Tm2LaK2CsO6 (space group C2/c) (at 300 K) was studied in ML-r2SCAN+rVV10, where its heat capacity weighted anharmonic linewidth percent of frequency equals 2.6.
Within ML-r2SCAN+rVV10, Ga5In3Te8S3 (space group P1) (at 300 K) is found to have a heat capacity weighted anharmonic linewidth percent of frequency of 1.3.
Mn3As2Bi3O12 (space group Ia-3d) (at 300 K) was studied in ML-r2SCAN+U, where its heat capacity weighted anharmonic linewidth percent of frequency equals 5.6.
Cr3Zn2Be4Li3Se8S4 (space group R-3m) (at 300 K) was studied in ML-r²SCAN, where its heat capacity weighted anharmonic linewidth percent of frequency equals 1.2.
Within ML-r²SCAN, Al5Ga6InO18 (space group P3) (at 300 K) is found to have a heat capacity weighted anharmonic linewidth percent of frequency of 1.5.
Mg2MnNbO6 (space group P1) (at 300 K) was studied in ML-r2SCAN+U, where its heat capacity weighted anharmonic linewidth percent of frequency equals 1.8.
VLiK2Se4 (space group Fddd) (at 300 K) was studied in ML-r2SCAN+rVV10, where its heat capacity weighted anharmonic linewidth percent of frequency equals 6.4.
Within ML-r²SCAN, Y3LaB12O24 (space group C2/c) (at 300 K) is found to have a heat capacity weighted anharmonic linewidth percent of frequency of 1.4.
RaS3 (space group Pc) (at 300 K) was studied in ML-r2SCAN+rVV10, where its heat capacity weighted anharmonic linewidth percent of frequency equals 5.4.
Within ML-r²SCAN, Ca5P4F30 (space group Fm-3m) (at 300 K) is found to have a heat capacity weighted anharmonic linewidth percent of frequency of 5.8.
Within ML-r2SCAN+U, Gd10MnNi4As4O30 (space group C2) (at 300 K) is found to have a heat capacity weighted anharmonic linewidth percent of frequency of 2.6.
ordered Hg0.25Zn0.75O (space group P-43m) (at 300 K) was studied in ML-r²SCAN, where its heat capacity weighted anharmonic linewidth percent of frequency equals 2.2.
In4MnBeS8 (space group C2) (at 300 K) was studied in ML-r²SCAN, where its heat capacity weighted anharmonic linewidth percent of frequency equals 1.3.
Within ML-r2SCAN+U+rVV10, CrFe5O12 (space group C2/m) (at 300 K) is found to have a heat capacity weighted anharmonic linewidth percent of frequency of 1.3.
Within ML-r²SCAN, LuK2IO6 (space group Fm-3m) (at 300 K) is found to have a heat capacity weighted anharmonic linewidth percent of frequency of 1.8.
ScPSe4 (space group P-1) (at 300 K) was studied in ML-r2SCAN+rVV10, where its heat capacity weighted anharmonic linewidth percent of frequency equals 1.6.
Mn3Cr2Ge3O12 (space group Ia-3d) (at 300 K) was studied in ML-r2SCAN+U, where its heat capacity weighted anharmonic linewidth percent of frequency equals 3.7.
Within ML-r²SCAN, BaSbF7 (space group P-1) (at 300 K) is found to have a heat capacity weighted anharmonic linewidth percent of frequency of 6.0.
Pd3VMn3O10 (space group P-1) (at 300 K) was studied in ML-r2SCAN+U, where its heat capacity weighted anharmonic linewidth percent of frequency equals 2.1.
Within ML-r²SCAN, Ba3Fe2Ag2SeSO5 (space group P-1) (at 300 K) is found to have a heat capacity weighted anharmonic linewidth percent of frequency of 6.6.
Cs2ZnH4 (space group P4mm) (at 300 K) was studied in ML-r²SCAN, where its heat capacity weighted anharmonic linewidth percent of frequency equals 5.4.
Ba30Cd5Bi3O40 (space group R-3) (at 300 K) was studied in ML-r²SCAN, where its heat capacity weighted anharmonic linewidth percent of frequency equals 6.8.
Nb2Ta2LiNaO11 (space group I-42m) (at 300 K) was studied in ML-r²SCAN, where its heat capacity weighted anharmonic linewidth percent of frequency equals 5.8.
Within ML-r2SCAN+rVV10, ordered Ba0.5Ca0.5Te (space group R-3m) (at 300 K) is found to have a heat capacity weighted anharmonic linewidth percent of frequency of 1.3.
NiIBr (space group Pnma) (at 300 K) was studied in ML-r2SCAN+rVV10, where its heat capacity weighted anharmonic linewidth percent of frequency equals 1.8.
Within ML-r²SCAN, W2Ba3O9 (space group R-3c) (at 300 K) is found to have a heat capacity weighted anharmonic linewidth percent of frequency of 3.9.
Ca18Sm2Zr4S29 (space group Pnnm) (at 300 K) was studied in ML-r²SCAN, where its heat capacity weighted anharmonic linewidth percent of frequency equals 1.6.
Within ML-r²SCAN, Sr2GdNbO6 (space group P21/c) (at 300 K) is found to have a heat capacity weighted anharmonic linewidth percent of frequency of 3.8.
Within ML-r2SCAN+U, TiCrSbO6 (space group P4_2nm) (at 300 K) is found to have a heat capacity weighted anharmonic linewidth percent of frequency of 1.1.
Cs2SnSe3 (space group C2/m) (at 300 K) was studied in ML-r2SCAN+rVV10, where its heat capacity weighted anharmonic linewidth percent of frequency equals 7.1.
YCuTeSe (space group Cc) (at 300 K) was studied in ML-r2SCAN+rVV10, where its heat capacity weighted anharmonic linewidth percent of frequency equals 2.8.
TbCsSiGeS8 (space group P2_12_12_1) (at 300 K) was studied in ML-r2SCAN+rVV10, where its heat capacity weighted anharmonic linewidth percent of frequency equals 2.2.